Estimated by a model fitted to DFT

estimated r2SCAN run on SiGe (F-43m), migration of interstitial manganese, ordered zinc-blende, charge -1 finished: diffusion barrier = 0.71 eV
ML-HSE06 run on wurtzite ZnO, Cd in place of one Zn atom paired with S at an O site (remark: shallow levels aren't counted) finished: +1/0 charge-state transition energy above the VBM = 0.54 eV
ML-HSE06 run on monoclinic HfO2, nearest-neighbor pair of a vacant O site and P in place of one O atom finished: binding energy of the +3 complex = 0.88 eV
estimated HSE06 run on 3C-SiC, complex of H substituting for C and La occupying one C site at nearest-neighbour separation (remark: shallow levels aren't counted) finished: ε(0/-1) referenced to the valence band edge = 1.8 eV
surrogate HSE06 run on alpha-GaN, Ta on Ga's site next to Zn on Ga's site finished: energy released by the reaction Ta_Ga(+2) + Zn_Ga(-1) → Ta_Ga–Zn_Ga(+1) = 1.08 eV
surrogate HSE06 run on diamond cubic Si (Fd-3m), 1NN complex of Y at a site normally held by Si with interstitial Cr finished: pair binding energy for a Fermi level at mid-gap = 0.84 eV
ML-r2SCAN run on Y2O3 (Ia-3), interstitial Hf diffusion, bixbyite, charge 0 finished: migration barrier = 1.72 eV
ML-estimated HSE06 run on bixbyite In2O3, Al on In's site next to Nb on In's site finished: binding energy (positive if they attract) (between neutral defects) = 0.11 eV
ML-estimated HSE06 run on quartz (SiO2) (P3221), nearest-neighbor pair of Cu at a Si site and substitutional Ba on the Si sublattice finished: fixed-charge binding energy (q = +1) = 3.05 eV
ML-HSE06 run on β-Ga2O3, P_Ga substitution paired with a Sn atom occupying a Ga site (remark: shallow levels aren't counted) finished: transition level above valence band (+3/+1) = 3.27 eV
surrogate HSE06 run on cubic BN, one C atom in place of a host N atom directly beside an interstitial Na atom finished: binding energy (positive if they attract) (Fermi level at the conduction band's bottom) = 0.99 eV
estimated HSE06 run on wurtzite AlN (P63mc), Mn at an Al site paired with a Mn_Al substitution finished: binding energy with the Fermi level at the conduction band's bottom = -0.32 eV
ML-predicted HSE06 run on wurtzite BeO, complex of the Lu_Be substitutional defect and the Re-on-Be substitution at nearest-neighbour separation finished: energy lowering upon pairing, Lu_Be(+1) + Re_Be(+1) → Lu_Be–Re_Be(+2) = -0.41 eV
estimated HSE06 run on zircon (ZrSiO4), Sn_Si-V_O complex (remark: shallow levels aren't counted) finished: distance of the 0/-1 level below the conduction band = 0.9 eV
ML-predicted HSE06 run on Hf0.5Zr0.5O2 in hafnia's polar orthorhombic form, with Hf and Zr in alternate (001) planes, single Al atom replacing Zr next to substitutional W on the Hf site finished: binding energy (Fermi level at the host's own trapped hole's level) = 0.17 eV
ML-estimated r2SCAN run on GaP (F-43m), migration of interstitial Au, zinc-blende, charge +1 finished: migration barrier = 0.53 eV
ML-HSE06 run on rutile titanium dioxide, substitutional fluorine impurity at the oxygen site adjacent to a vanadium interstitial defect finished: binding energy of the complex (energy released on pairing) for (F_O-vanadium_i)²⁺ from F_O⁺ + vanadium_i⁺ = 0 eV
surrogate HSE06 run on zircon-type HfSiO4, vanadium interstitial migration, +1 charge state finished: migration barrier = 0.92 eV
ML-estimated HSE06 run on m-ZrO2, Al on Zr's site next to Zn on Zr's site finished: binding energy when E_F lies at the host's own trapped hole's level = 0.96 eV
ML-predicted HSE06 run on InGaZnO4 (P2/m), Al_Zn-Zn_Ga complex, an ordered alloy finished: pair binding energy for a Fermi level at the valence band's top = 0.05 eV
ML-HSE06 run on α-Al2O3, interstitial C and Li occupying one Al site on neighbouring sites (remark: shallow levels aren't counted) finished: (+3/+2) level measured from the valence band maximum = 0.59 eV
ML-HSE06 run on 2H-MoS2 (P63/mmc), Ta substituting for Mo with the As-on-S substitution as its nearest neighbour finished: fixed-charge binding energy for As_S(0) + Ta_Mo(-1) → As_S–Ta_Mo(-1) = -0.08 eV
ML-estimated HSE06 run on zinc-blende InP (F-43m), nearest-neighbor pair of a Mn_i interstitial and a H interstitial (remark: shallow levels aren't counted) finished: location of ε(+1/0) above the valence band edge = 1.09 eV
estimated HSE06 run on tetragonal SrTiO3, In on Sr's site next to Sn on Ti's site finished: binding energy at E_F = mid-gap = -0.08 eV